Estimated by a model fitted to DFT

Within ML-predicted r²SCAN+rVV10, Al(001) bonded to WSi2(101) (remark: this method has passed no lab check, and failed one on pairs that react) is found to have an interface separation energy of 2.66 J m⁻².